# Approximate values from a learned model for known or invented materials (not simulated directly)

ML-DFT-HSE06 run on Ga13Nb3Y3N21 in Ima2 finished: predicted minimum direct band gap = 2.9 eV
ML-DFT-HSE06 run on NbLi6Po3OI3 in R3 finished: predicted minimum direct band gap = 1.7 eV
ML-r2SCAN+U run on RhCuMoF6 in P-31c finished: predicted minimum direct band gap = 0.9 eV
ML-DFT-r2SCAN run on Rb6Tc2Ni3Te9O4 in Pbcm finished: predicted minimum direct band gap = 0.6 eV
ML-GW (G₀W₀@r2SCAN) run on PbBa2O4 in Pbam finished: predicted minimum direct band gap = 2.9 eV
ML-DFT-r2SCAN run on AcNaS2 in R-3m finished: predicted minimum direct band gap = 3.4 eV
ML-DFT-HSE06 run on Rb2HfP2O8 in P-3 finished: predicted minimum direct band gap = 6.9 eV
ML-DFT-HSE06 run on Sc2(SO4)3 in R-3 finished: predicted minimum direct band gap = 6.6 eV
ML-DFT-r2SCAN run on Tl2Al8Nb6CO24 in P63/mmc finished: predicted minimum direct band gap = 1.2 eV
ML-DFT-r2SCAN run on Ra2ErSbO6 in Pmc21 (remark: 4f levels left out) finished: predicted minimum direct band gap = 4.0 eV
ML-DFT-HSE06 run on Rb2MoO3(SO3) in Pnma finished: predicted minimum direct band gap = 4.3 eV
ML-r2SCAN+rVV10 run on GdNO5H2 in P-1 finished: predicted minimum direct band gap = 4.1 eV
ML-DFT-r2SCAN run on CsBGe3ClF9 in P213 finished: predicted minimum direct band gap = 5.2 eV
ML-DFT-HSE06 run on Fr2AgCrCl6 in P-1 finished: predicted minimum direct band gap = 3.2 eV
ML-DFT-r2SCAN run on LiAlSi2As4 in I-4 finished: predicted minimum direct band gap = 1.4 eV
ML-DFT-r2SCAN run on Al2BeNd2O7 in P21 (remark: 4f levels left out) finished: predicted minimum direct band gap = 5.1 eV